ML estimates (not first-principles results)

[ML-DFT (r2SCAN)] Y2ZnGa4Hg2Te8S4 (I-4), (100) surface, from the bulk band edges: ionization potential (IP) = 5.72 eV
[ML-r2SCAN+rVV10 with HSE06 band edges] Ir(111)/1L-BiOCl (remark: this method failed a lab check): φ_Bn = 0.27 eV
[ML-r2SCAN, from the Fermi surface] tetragonal TiPt9Ga2 (No. 123): direction-averaged plasma frequency = 3.37 eV
[ML-r2SCAN+rVV10 with HSE06 band edges] film of FeSi(100) on Bi2GeO5(100): VBO (FeSi − Bi2GeO5) = 2.08 eV
[ML-r2SCAN+rVV10] Rh2HfS5 (P-1): estimated band gap E_g = 0.54 eV
[ML-DFT (r2SCAN)] Ta4NbZn (C2/m): estimated band gap E_g = 0.00 eV
[ML-DFT (r2SCAN)] tetragonal TaPd (No. 129): average linear thermal expansion coefficient at 300 K = 7.5 ppm/K
[ML-r2SCAN with HSE06 band edges] La3Sn7/O-terminated diamond(001) stack (remark: this method failed a lab check): φ_Bn = 3.96 eV
[ML-r2SCAN with HSE06's shift] a-B0.65Te0.29Si0.06OxNy (N/(N+O) = 0.23) (remark: a learned potential made the glass; this method failed a lab check): estimated optical band gap E_g from the Tauc plot = 3.44 eV
[ML-r2SCAN with hybrid band edges] amorphous Hf0.8Ge0.2Se2 on 4H-SiC (remark: a learned potential made the glass; this method failed a lab check): conduction band discontinuity (Hf0.8Ge0.2Se2 relative to 4H-SiC) = 0.40 eV
[ML-r2SCAN+rVV10] monolayer SnSe on VSe2: unrelaxed work of separation W_sep = 0.40 J/m^2
[an ML model of a dielectric-dependent hybrid + SOC] Ba0.5Pb0.5Hf0.25Ti0.75O3/KTaO3 on BiSc0.75In0.25O3(001) (remark: this method failed a lab check): CBO (KTaO3 − Ba0.5Pb0.5Hf0.25Ti0.75O3) = 0.25 eV
[ML-DFT (r2SCAN)] K2Pd3SnSe6 (R-3m): estimated band gap E_g = 0.93 eV
[ML-r2SCAN+rVV10] Zn(0001)/1L-SnSe2: unrelaxed work of separation W_sep = 0.65 J/m^2
[ML-r2SCAN+rVV10] amorphous Si74H26 oxynitride with 50% N (remark: a learned potential made the glass): mass density (ρ) = 2.72 g/cm^3
[ML-DFT (r2SCAN)] Zr4AlIn (P1), (101) surface: specific surface energy = 1.68 J/m^2
[ML-DFT (r2SCAN)] Hf3Ru2CuInSn2 (Imm2), neutral Cu vacancy, Cu-rich: E_form = 1.82 eV
[ML-DFT (r2SCAN)] TaSc on amorphous SiO2 (remark: a learned potential made the glass; this method failed a lab check): Φ_m,eff = 3.37 eV
[ML-DFT (r2SCAN)] tetragonal Ti8W8C4N9 (No. 140): shear modulus G = 203 GPa
[ML-DFT (r2SCAN)] orthorhombic Co2H (No. 70): estimated band gap E_g = 0.00 eV
[an ML model of a learned potential] amorphous As24Ga23Se53: mass density (ρ) = 4.52 g/cm^3
[an ML model of a dielectric-dependent hybrid + SOC] SrTiO3/KTa0.75Nb0.25O3 heterojunction on a (001) SrTiO3 substrate (remark: this method failed a lab check): CBO (KTa0.75Nb0.25O3 − SrTiO3) = -0.33 eV
[ML-DFT (r2SCAN)] monoclinic Eu(OH)I (No. 12): electron effective mass m* = 0.41 m_e
[ML-HSE06 with spin-orbit coupling] trigonal trisodium bismuthide (Na3Bi) (No. 165): estimated band gap E_g = 0.00 eV